Approximate values from a learned model for materials that may not exist (not first-principles results):

## tantalum(110) deposited on rutile-type zinc fluoride (110)
ML-r2SCAN+rVV10 with HSE06 band edges results
n-type barrier height: 1.39 eV

## silver(111) deposited on zircon-type yttrium phosphate (100)
ML-r2SCAN+rVV10 with HSE06 band edges results
n-type barrier height: 3.57 eV

## palladium(111) deposited on alumina(01−12) (corundum type)
ML-r2SCAN+rVV10 with HSE06 band edges results
n-type barrier height: 4.69 eV

## silver(111) deposited on fluorite-type barium fluoride (111)
ML-r2SCAN+rVV10 with HSE06 band edges results
n-type barrier height: 3.62 eV